Properties predicted by machine learning for materials that may not exist:

ML-r²SCAN+rVV10 with HSE06 band edges gives a Mg (10-10) [P6_3/mmc]/NiO (100) [Fm-3m] stack (remark: this method failed a lab check) an n-type barrier height of 2.27 eV.

ML-r²SCAN+rVV10 with HSE06 band edges predicts that a Ra (111) [Im-3m]/HgCdTe2 (001) [P-4m2] [zincblende (100)] stack (remark: this method failed a lab check) has an n-type barrier height of -0.38 eV.

ML-r²SCAN+rVV10 with HSE06 band edges predicts that a Ta2N (0001) [P-31m]/K2HgO2 (001) [I4/mmm] stack (remark: this method failed a lab check) has an n-type barrier height of 1.59 eV.

ML-r²SCAN+rVV10 with HSE06 band edges gives C2/m CuAl(001) on C2/c ZnSiO3(110), fit 3 (remark: this method failed a lab check) an n-type barrier height of 1.65 eV.

ML-r²SCAN+rVV10 with HSE06 band edges predicts that a NiSi2 (110) [Fm-3m]/InGaP2 (112) [P-4m2] [zincblende (110)] stack (remark: this method failed a lab check) has an n-type barrier height of 0.73 eV.

ML-r²SCAN+rVV10 with HSE06 band edges gives a CuAl2 (110) [I4/mcm]/ZrSe3 (001) [P2_1/m] stack (remark: this method failed a lab check) an n-type barrier height of 0.19 eV.

ML-r²SCAN+rVV10 with HSE06 band edges predicts that a TmIn3 (111) [Pm-3m]/KErS2 (0001) [R-3m] stack (remark: this method failed a lab check; 4f levels left out) has an n-type barrier height of 2.97 eV.

ML-r²SCAN+rVV10 with HSE06 band edges gives a CuAl (10-1) [C2/m]/Al2O3 (01-12) [R-3c] stack, coincidence cell 2 (remark: this method failed a lab check) an n-type barrier height of 3.36 eV.